Machine-learning estimates, not calculations

According to ML-predicted r2SCAN+rVV10, Pmmn Cu3Al(021) on Fm-3m SrF2(111) (remark: this method failed a lab check: work of separation) has a work of separation of 0.57 J/m².
At the ML-predicted r2SCAN+rVV10 level, Al(111) on a Ti-terminated Ti₂AlN(0001) substrate (remark: this method has passed no lab check, and failed one on pairs that react) shows a work of separation of 3.99 J/m².